Estimates, from a fitted model

# ML-estimated out-of-plane lattice constant [Å]; ML-estimated volume per atom [Å³]
Mg4BaMn3 (P4/mmm) is 6.40 23
La9Zr14Cu2 (I4/m) is 7.63 27
K3BiTe2S9 (P63/mmc) is 12.89 28
Ho7FeBr12 (R-3) is 13.27 30
Sr5Dy8Zn4O21 (I4/m) is 7.77 13.5
Dy3Si4Au29Br10 (P4/nmm) is 7.78 21
SrWCl6 (R-3) is 16.07 26
Ca2Ge3C2 (P63/mmc) is 14.12 18.3
Ba2EuFe3O8 (P4/mmm) is 10.36 13.2
GdZnGe (P6/mmm) is 6.02 21
YbSnRh2 (I4/mmm) is 6.78 17.0
Hf5Ga0.16Sn2.25Sb0.75 (P63/mcm) is 5.88 21
Cu2.1Zn1.04Ge0.53Sn0.043Si0.387Se4 (I-4) is 10.75 22
PrTlGa (P-62m) is 5.53 25
BaBiPbS3F (P4/nmm) is 17.59 25
Pt4Cu6Mo9O36 (R3c) is 10.15 12.2
EuZn12 (I4/mmm) is 6.86 16.2
NdRu4Al4 (I41/acd) is 12.02 16.0
Mg3SbP2 (P-62m) is 7.11 22
cobalt dihydride (CoH2) (P42/mnm) is 2.893 5.9
PrNiAsO (P4/nmm) is 8.41 16.9
NdNi0.612Pd0.108As2.14 (P4/nmm) is 9.49 20
NaP3W2O12 (R-3c) is 16.92 13.2
Ca2PbAg2 (P4/mbm) is 4.897 26